Surrogate-model predictions

Compound  Symmetry  System  Functional  Result
C  Fd-3m  interstitial Ag diffusion, diamond-cubic, charge +2  estimated r2SCAN  migration barrier 1.98 eV
ZrO2  P21/c  S migration by the interstitial mechanism, monoclinic, charge 0  ML-estimated r2SCAN  diffusion barrier 1.66 eV
SiC  -  Sc_Si–V_Si pair with charge +3, 3C  ML-estimated HSE06  migration enthalpy 5.4 eV
rhombohedral LiTaO3  -  Au on interstitial sites, q = -1  surrogate r2SCAN  rate-limiting migration barrier 0.96 eV
Si3N4  P63/m  interstitial Hf [0], β-phase  estimated HSE06  migration barrier 0.73 eV
zinc-blende ZnSe  -  interstitially diffusing Fe, q = +1  ML-estimated r2SCAN  migration barrier 0.35 eV
α-Al2O3  -  +1 state of the interstitial Ni atom  ML-predicted r2SCAN  long-range migration barrier 2.08 eV
bixbyite Sc2O3  -  mobile interstitial B with charge +1  ML-predicted r2SCAN  migration barrier 1.63 eV